Rough figures, taken from calculations and perturbed at random.

For the CdSe–Al0.6875Ga0.3125P0.125Sb0.875 heterointerface (substrate: GaSb(110)) (remark: this method failed a lab check: barrier for electrons), the approximate HSE06 + SOC conduction band discontinuity ΔEc (positive if higher in Al0.6875Ga0.3125P0.125Sb0.875) is about 1.22 eV.
Using approximate HSE06 + SOC, we find that the conduction band discontinuity ΔEc (positive if higher in InAs0.1875P0.8125) for InAs0.4375P0.5625/InAs0.1875P0.8125 on InP(001) is about -0.10 eV.
Method: approximate HSE06 + SOC; property: conduction band discontinuity ΔEc (positive if higher in Ge); structure: the ZnSSe (81.25% Se)–Ge heterointerface (substrate: GaAs(110)) (remark: this method failed a lab check: barrier for electrons); value: about -0.16 eV.
Evaluating the conduction band discontinuity ΔEc (positive if higher in β-AlGaO3) for the β-(Al0.125Ga0.875)2O3–β-AlGaO3 heterointerface (substrate: β-Ga2O3(010)) with approximate dielectric-dependent hybrid + SOC gives 0.90 eV.
Using approximate HSE06 + SOC, we find that the conduction band discontinuity ΔEc (positive if higher in In0.4375Ga0.5625As0.5P0.5) for In0.0625Ga0.9375As0.6875P0.3125/In0.4375Ga0.5625As0.5P0.5 on AlAs(001) is -0.1 eV.
According to approximate HSE06 + SOC, the conduction band discontinuity ΔEc (positive if higher in Si0.625Ge0.375) for the SiGe (12.5% Ge)–SiGe (37.5% Ge) heterointerface (substrate: Si(001)) equals 0.3 eV.
Property: conduction band discontinuity ΔEc (positive if higher in Hg0.125Mg0.875Te); system: the HgMgTe (50% Hg)–HgMgTe (12.5% Hg) heterointerface (substrate: CdTe(001)); approximate HSE06 + SOC value: 0.8 eV.
If approximate dielectric-dependent hybrid + SOC is used for the Ba0.5Sr0.5Hf0.25Ti0.75O3–SrSnO3 heterointerface (substrate: GdScO3(001)) (remark: this method failed a lab check: barrier for electrons), the resulting conduction band discontinuity ΔEc (positive if higher in SrSnO3) is 0.37 eV.
As for Al0.5625Ga0.4375N/In0.125Al0.125Ga0.75N on GaN(0001), the conduction band discontinuity ΔEc (positive if higher in In0.125Al0.125Ga0.75N) with approximate HSE06 + SOC comes out at -0.78 eV.
The table lists the approximate HSE06 + SOC conduction band discontinuity ΔEc (positive if higher in In0.3125Al0.0625Ga0.625As) for In0.5Ga0.5As0.5625P0.4375/In0.3125Al0.0625Ga0.625As on InP(001) as about -0.11 eV.
Turning to Zn0.5625Cd0.4375S0.4375Se0.5625/ZnS0.25Se0.4375Te0.3125 on GaAs(001), the approximate HSE06 + SOC conduction band discontinuity ΔEc (positive if higher in ZnS0.25Se0.4375Te0.3125) amounts to 0.47 eV.
If you need the conduction band discontinuity ΔEc (positive if higher in AlAs0.875Sb0.125) for the AlGaAs (43.75% Al)–AlAsSb (12.5% Sb) heterointerface (substrate: AlAs0.875Sb0.125(001)), approximate HSE06 + SOC gives -0.3 eV.
The approximate dielectric-dependent hybrid + SOC conduction band discontinuity ΔEc (positive if higher in SrTiO3) for BiScO3/SrTiO3 on NdScO3(001) (remark: this method failed a lab check: barrier for electrons) is about -0.4 eV.
Next is the CdMgSe (12.5% Cd)–CdSSe (6.25% Se) heterointerface (substrate: InP(001)), where approximate HSE06 + SOC puts the conduction band discontinuity ΔEc (positive if higher in CdS0.9375Se0.0625) at about -1.2 eV.
The table lists the approximate dielectric-dependent hybrid + SOC conduction band discontinuity ΔEc (positive if higher in β-In0.5Ga1.5O3) for the β-Al0.5In0.5GaO3–β-(In0.25Ga0.75)2O3 heterointerface (substrate: β-In0.5Ga1.5O3(001)) as about -0.27 eV.
If approximate HSE06 + SOC is used for the Hg0.3125Cd0.25Mg0.4375S–ZnMgSe (50% Zn) heterointerface (substrate: GaAs(001)), the resulting conduction band discontinuity ΔEc (positive if higher in Zn0.5Mg0.5Se) is about 1.05 eV.
This section concerns the In0.1875Al0.625Ga0.1875N–AlGaN (56.25% Al) heterointerface (substrate: GaN(0001)), whose conduction band discontinuity ΔEc (positive if higher in Al0.5625Ga0.4375N) in approximate HSE06 + SOC is about 0.6 eV.
